Surrogate-model predictions

compound & space group & case & functional & result \\
\hline
IGZO & #10 & chromium–tantalum complex (Cr_i–Ta_In), modeled as an ordered alloy & ML-predicted HSE06 hybrid DFT & pairing energy (neutral defects, energy cost of separating the pair) 0.31 eV \\
C & Fd-3m & O on C's site next to interstitial C & ML-estimated HSE06 hybrid DFT & pairing energy (O_C⁰ + C_i⁰ -> (O_C-C_i)⁰, energy cost of separating the pair) 5.34 eV \\
ordered Hf0.5Zr0.5O2 & #7 & rhenium–copper complex (Re_Zr–Cu_Zr), modeled as an ordered alloy & estimated HSE06 hybrid DFT & pairing energy (Cu_Zr⁰ + Re_Zr⁺³ -> (Cu_Zr-Re_Zr)⁺³, energy cost of separating the pair) 0.39 eV \\
B4 zinc oxide & - & copper–vacancy complex (Cu_i–V_Zn) & estimated HSE06 hybrid DFT & pairing energy (neutral defects, energy cost of separating the pair) 5.25 eV \\
4H-SiC & P63mc & vacancy of Si next to interstitial Na & surrogate HSE06 hybrid DFT & pairing energy (V_Si⁻² + Na_i⁺¹ -> (V_Si-Na_i)⁻¹, energy cost of separating the pair) 2.67 eV \\
θ-alumina & #12 & vacancy–germanium complex (V_O–Ge_Al) & ML-estimated HSE06 hybrid DFT & pairing energy (Ge_Al⁺¹ + V_O⁺² -> (Ge_Al-V_O)⁺³, energy cost of separating the pair) -1.05 eV \\
diamond cubic Si & Fd-3m & interstitial H next to interstitial Si & ML-estimated HSE06 hybrid DFT & pairing energy (neutral defects, energy cost of separating the pair) 2.33 eV \\
α-quartz SiO2 & P3221 & O on Si's site next to Sr on Si's site & ML-predicted HSE06 hybrid DFT & pairing energy (O_Si⁻² + Sr_Si⁻² -> (O_Si-Sr_Si)⁻⁴, energy cost of separating the pair) -0.47 eV \\
zinc-blende InP & F-43m & Mg on In's site next to interstitial O & surrogate HSE06 hybrid DFT & pairing energy (neutral defects, energy cost of separating the pair) 0.32 eV \\
zinc-blende Si0.5Ge0.5 & #216 & lithium–gallium complex (Li_i–Ga_Si), modeled as an ordered alloy & surrogate HSE06 hybrid DFT & pairing energy (Ga_Si⁻¹ + Li_i⁺¹ -> (Ga_Si-Li_i)⁰, energy cost of separating the pair) 0.43 eV \\
ZB gallium arsenide & - & gallium–iron complex (Ga_As–Fe_Ga) & ML-HSE06 hybrid DFT & pairing energy (Fe_Ga⁰ + Ga_As⁺¹ -> (Fe_Ga-Ga_As)⁺¹, energy cost of separating the pair) 0.97 eV \\
sphalerite zinc selenide & - & lithium–magnesium complex (Li_i–Mg_Zn) & ML-predicted HSE06 hybrid DFT & pairing energy (neutral defects, energy cost of separating the pair) 0.05 eV \\
monoclinic HfO2 & P21/c & As on Hf's site next to Y on Hf's site & ML-predicted HSE06 hybrid DFT & pairing energy (As_Hf⁻³ + Y_Hf⁻¹ -> (As_Hf-Y_Hf)⁻⁴, energy cost of separating the pair) -0.44 eV \\
β-silicon nitride & #176 & hydrogen–scandium complex (H_i–Sc_Si) & surrogate HSE06 hybrid DFT & pairing energy (Sc_Si⁻¹ + H_i⁻¹ -> (Sc_Si-H_i)⁻², energy cost of separating the pair) -0.18 eV \\
monoclinic ZrO2 & P21/c & Be on Zr's site next to Ge on Zr's site & ML-HSE06 hybrid DFT & pairing energy (Be_Zr⁻² + Ge_Zr⁰ -> (Be_Zr-Ge_Zr)⁻², energy cost of separating the pair) 0.43 eV \\
cubic boron nitride & - & hydrogen–potassium complex (H_i–K_B) & ML-predicted HSE06 hybrid DFT & pairing energy (K_B⁻¹ + H_i⁺¹ -> (K_B-H_i)⁰, energy cost of separating the pair) 3.2 eV \\
β-Ga2O3 & C2/m & Al on Ga's site next to interstitial Co & ML-estimated HSE06 hybrid DFT & pairing energy (neutral defects, energy cost of separating the pair) -0.04 eV \\
hexagonal La2O3 & P-3m1 & Ga on La's site next to Mg on La's site & estimated HSE06 hybrid DFT & pairing energy (Ga_La⁰ + Mg_La⁻¹ -> (Ga_La-Mg_La)⁻¹, energy cost of separating the pair) 0.23 eV \\
2H-tungsten diselenide & - & tantalum–molybdenum complex (Ta_W–Mo_W) & ML-estimated HSE06 hybrid DFT & pairing energy (Mo_W⁰ + Ta_W⁻¹ -> (Mo_W-Ta_W)⁻¹, energy cost of separating the pair) -0.16 eV \\
w-aluminum nitride & - & titanium–manganese complex (Ti_Al–Mn_Al) & ML-HSE06 hybrid DFT & pairing energy (Mn_Al⁻¹ + Ti_Al⁻¹ -> (Mn_Al-Ti_Al)⁻², energy cost of separating the pair) -0.28 eV \\
alpha-gallium nitride & - & cobalt–phosphorus complex (Co_i–P_N) & estimated HSE06 hybrid DFT & pairing energy (P_N⁰ + Co_i⁺¹ -> (P_N-Co_i)⁺¹, energy cost of separating the pair) 0.2 eV \\
diamond-cubic Ge & Fd-3m & Co on Ge's site next to interstitial F & estimated HSE06 hybrid DFT & pairing energy (neutral defects, energy cost of separating the pair) 0.46 eV \\
cubic yttrium oxide & #206 & tellurium–phosphorus complex (Te_O–P_O) & surrogate HSE06 hybrid DFT & pairing energy (P_O⁺¹ + Te_O⁰ -> (P_O-Te_O)⁺¹, energy cost of separating the pair) 1.67 eV \\
CuAu-I ordered InGaAs2 & P-4m2 & P on In's site next to W on Ga's site, an ordered alloy & estimated HSE06 hybrid DFT & pairing energy (neutral defects, energy cost of separating the pair) 0.32 eV \\
Si2N2O & Cmc21 & Fe on Si's site next to Sr on Si's site & surrogate HSE06 hybrid DFT & pairing energy (Fe_Si⁻¹ + Sr_Si⁻² -> (Fe_Si-Sr_Si)⁻³, energy cost of separating the pair) -1.03 eV \\
ZnTe & F-43m & P on Te's site next to Ti on Zn's site & surrogate HSE06 hybrid DFT & pairing energy (n-type limit, E_F = E_c, energy cost of separating the pair) 0.12 eV \\
rock-salt magnesium oxide & - & potassium–selenium complex (K_i–Se_O) & ML-predicted HSE06 hybrid DFT & pairing energy (Se_O⁰ + K_i⁺¹ -> (Se_O-K_i)⁺¹, energy cost of separating the pair) 0.16 eV \\
bixbyite In2O3 & Ia-3 & Cl on O's site next to N on O's site & estimated HSE06 hybrid DFT & pairing energy (Cl_O⁺¹ + N_O⁺⁴ -> (Cl_O-N_O)⁺⁵, energy cost of separating the pair) -1.47 eV \\
zinc-blende CdTe & F-43m & N on Te's site next to interstitial Fe & estimated HSE06 hybrid DFT & pairing energy (N_Te⁻¹ + Fe_i⁰ -> (N_Te-Fe_i)⁻¹, energy cost of separating the pair) 0.25 eV \\
tungstenite (tungsten disulfide) & #194 & vacancy–potassium complex (V_S–K_W) & ML-estimated HSE06 hybrid DFT & pairing energy (K_W⁺¹ + V_S⁰ -> (K_W-V_S)⁺¹, energy cost of separating the pair) 1.71 eV \\
alpha-calcium fluoride & - & hydrogen–indium complex (H_i–In_Ca) & ML-estimated HSE06 hybrid DFT & pairing energy (In_Ca⁺¹ + H_i⁻¹ -> (In_Ca-H_i)⁰, energy cost of separating the pair) 1.56 eV \\
rutile SnO2 & P42/mnm & Ba on Sn's site next to a vacancy of Sn & ML-estimated HSE06 hybrid DFT & pairing energy (n-type limit, E_F = E_c, energy cost of separating the pair) -0.23 eV \\